Rough figures, taken from calculations and perturbed at random.

Approximate HSE06 + spin-orbit coupling puts the conduction band step from Hg$_{0.6875}$Mg$_{0.3125}$Te to CdTe for the Mg$_{0.3125}$Hg$_{0.6875}$Te–CdTe heterointerface on a (001) Hg$_{0.6875}$Mg$_{0.3125}$Te substrate at about 0.7 eV.
Applied to the Ge$_{0.875}$Si$_{0.125}$–Si$_{0.75}$Ge$_{0.15625}$Sn$_{0.09375}$ heterointerface on a (001) Si$_{0.5}$Ge$_{0.5}$ substrate, approximate HSE06 + spin-orbit coupling gives the conduction band step from Si$_{0.125}$Ge$_{0.875}$ to Si$_{0.75}$Ge$_{0.15625}$Sn$_{0.09375}$ as -0.41 eV.
In the case of the Al$_{0.0625}$Ga$_{0.9375}$As$_{0.1875}$Sb$_{0.8125}$–GaSb heterointerface on a (001) GaSb substrate, the conduction band step from Al$_{0.0625}$Ga$_{0.9375}$As$_{0.1875}$Sb$_{0.8125}$ to GaSb from approximate HSE06 + spin-orbit coupling is 0.28 eV.
The entry for the Sr$_{0.5}$Pb$_{0.5}$Hf$_{0.5}$Ti$_{0.5}$O$_{3}$–LaScO$_{3}$ heterointerface on a (001) KTaO$_{3}$ substrate (remark: this method failed a lab check: barrier for electrons) records the approximate dielectric-dependent hybrid + spin-orbit coupling conduction band step from Sr$_{0.5}$Pb$_{0.5}$Hf$_{0.5}$Ti$_{0.5}$O$_{3}$ to LaScO$_{3}$ as about 1.95 eV.
Estimated conduction band step from Hg$_{0.1875}$Mg$_{0.8125}$S$_{0.3125}$Se$_{0.6875}$ to Zn$_{0.5625}$Mg$_{0.4375}$S$_{0.4375}$Te$_{0.5625}$ for the Hg$_{0.1875}$Mg$_{0.8125}$S$_{0.3125}$Se$_{0.6875}$–Zn$_{0.5625}$Mg$_{0.4375}$S$_{0.4375}$Te$_{0.5625}$ heterointerface on a (001) Zn$_{0.125}$Mg$_{0.875}$Se substrate (approximate HSE06 + spin-orbit coupling): 0.54 eV.
Approximate HSE06 + spin-orbit coupling puts the conduction band step from Hg$_{0.0625}$Mg$_{0.9375}$Se$_{0.625}$Te$_{0.375}$ to Al$_{0.625}$Ga$_{0.375}$P$_{0.0625}$Sb$_{0.9375}$ for the Hg$_{0.0625}$Mg$_{0.9375}$Se$_{0.625}$Te$_{0.375}$–Al$_{0.625}$Ga$_{0.375}$P$_{0.0625}$Sb$_{0.9375}$ heterointerface on a (110) GaSb substrate (remark: this method failed a lab check: barrier for electrons) at 0.08 eV.
At the approximate HSE06 + spin-orbit coupling level, the conduction band step from Si$_{0.25}$Ge$_{0.75}$ to Si$_{0.75}$Ge$_{0.25}$ for the Ge$_{0.75}$Si$_{0.25}$–Ge$_{0.25}$Si$_{0.75}$ heterointerface on a (001) Si$_{0.25}$Ge$_{0.75}$ substrate is about -0.4 eV.
System: the Ge$_{0.28125}$Si$_{0.71875}$–Ge heterointerface on a (001) Si$_{0.25}$Ge$_{0.75}$ substrate; functional: approximate HSE06 + spin-orbit coupling; conduction band step from Si$_{0.71875}$Ge$_{0.28125}$ to Ge: 0.70 eV.
Turning to the Ag$_{0.5}$K$_{0.5}$NbO$_{3}$–KNb$_{0.5}$Ta$_{0.5}$O$_{3}$ heterointerface on a (001) K$_{0.5}$Ag$_{0.5}$NbO$_{3}$ substrate (remark: this method failed a lab check: barrier for electrons), the approximate dielectric-dependent hybrid + spin-orbit coupling conduction band step from K$_{0.5}$Ag$_{0.5}$NbO$_{3}$ to KTa$_{0.5}$Nb$_{0.5}$O$_{3}$ amounts to 0.3 eV.
Approximate HSE06 + spin-orbit coupling conduction band step from In$_{0.5}$Al$_{0.5}$As$_{0.4375}$Sb$_{0.5625}$ to GaSb for the In$_{0.5}$Al$_{0.5}$As$_{0.4375}$Sb$_{0.5625}$–GaSb heterointerface on a (001) AlP$_{0.125}$Sb$_{0.875}$ substrate: 0.18 eV.
